Throughout this document, values are a machine-learned model's estimates of what the named functional would produce, not calculations or measurements. Some random noise has been added.

At the surrogate r2SCAN level, the segregation energy per dopant atom for substitutional Zn at the junction of Sb and Ge(110) (remark: an idealized interface) is -0.87 eV.
The entry for TiSe on Si(001) with one Ru atom in an interstitial position at the interface (remark: an idealized interface) records the surrogate r2SCAN bulk-to-interface transfer energy (dopant energy at the best interface site minus that in the semiconductor) as -1.5 eV.
The segregation energy (negative when the best interface site is more stable than a site inside the semiconductor) obtained with surrogate r2SCAN for Mg on a host lattice site sitting between the ErSb film and the Si(110) surface (remark: an idealized interface) is about -2.6 eV.
Density functional theory with surrogate r2SCAN puts the segregation energy (final minus initial energy as the dopant leaves the semiconductor interior for the best interface site) for Sb on the Si sublattice at the interface between WGe2 and Si(110) (remark: an idealized interface) at -1.2 eV.
Within the surrogate r2SCAN approximation, the interface segregation energy (lowest-energy interface site minus semiconductor bulk site) for Cu on SiGe(110) with one S atom in an interstitial position at the interface (remark: an idealized interface) takes the value -2.2 eV.
Within the surrogate r2SCAN approximation, the segregation energy (dopant energy at the best interface site minus that inside the semiconductor) for a single N interstitial at the Si(111) face beneath a layer of ZrGe (FeB type) (remark: an idealized interface) takes the value -1.8 eV.
In the surrogate r2SCAN description of an interstitial Al atom located at the Si(111)/WNi4 (relaxed from COD 1523560) boundary (remark: an idealized interface), the segregation energy (final minus initial energy as the dopant leaves the semiconductor interior for the best interface site) is -3.43 eV.
Question: For Al substituting for Si in the interfacial region of ZrGe/Si(001) (remark: an idealized interface), what is the segregation energy in surrogate r2SCAN? Answer: -1.27 eV.
Applied to interstitial Cl placed at the Yb3Ge5-on-Si(111) interface (remark: an idealized interface), surrogate r2SCAN gives the interface segregation energy (referenced to the dopant inside the semiconductor, negative if the best interface site attracts it) as -4.0 eV.
Question: For a single Mn interstitial where HfRu meets Si(110) (remark: an idealized interface), what is the bulk-to-interface segregation energy in surrogate r2SCAN? Answer: about -2.3 eV.
